Formula & Symmetry & System & Functional & Remark & Result \\
\hline
junction between AlAs and GaSb$_{0.3125}$As$_{0.6875}$ on a (001) InP substrate & - & - & ML-HSE06 + SOC & this method failed a lab check & CBM of GaAs$_{0.6875}$Sb$_{0.3125}$ relative to AlAs -0.3 eV \\
cubic Nb$_{3}$Sb$_{2}$Te$_{5}$ & I-43m & O$_{Te}$ defect & ML-DD-RSH-CAM & further charges may be stable & donor level (+/0) above E$_{v}$ 0.4 eV \\
orthorhombic Au$_{2}$BaPd$_{3}$(100) surface & Cmmm & - & ML-r2SCAN & - & electron work function 3.9 eV \\
cubic Al$_{21}$Fe$_{3}$Hf$_{4}$Mn$_{3}$Sr & Im-3m & - & ML-r2SCAN & - & estimated electronic band gap 0.0 eV \\
monoclinic CaCo$_{2}$MgO$_{14}$P$_{4}$ & P2$_{1}$/c & at 300 K & ML-r2SCAN+U & - & isotope-pure lattice thermal conductivity (LTC) 2.5 W/m-K \\
InFeN2 & R3m & (11-20) surface & ML-r2SCAN & - & surface energy γ 1.4 J m⁻² \\
In0.6875Ga0.3125As/In0.875Ga0.125As0.5Sb0.5 on In0.046Al0.954Sb(110) & - & - & ML-HSE06 + SOC & this method failed a lab check & VBM of In$_{0.6875}$Ga$_{0.3125}$As relative to In$_{0.875}$Ga$_{0.125}$As$_{0.5}$Sb$_{0.5}$ -0.3 eV \\
junction between GaP$_{0.0625}$As$_{0.9375}$ and Si on a (110) Sn substrate & - & - & ML-HSE06 + SOC & this method failed a lab check & VBM of GaAs$_{0.9375}$P$_{0.0625}$ relative to Si 0.0 eV \\